1. BaAuF6 in C2/c: ML-r2SCAN+U mean electron effective mass 14 electron masses
2. NaAuTiO4 in Pnma: ML-r²SCAN mean electron effective mass 1.5 electron masses
3. La3ScCu2O8 in P4mm: ML-r²SCAN mean electron effective mass 0.9 electron masses
4. LiIn4P3Te2 in I-4m2: ML-r2SCAN+rVV10 mean electron effective mass 0.11 electron masses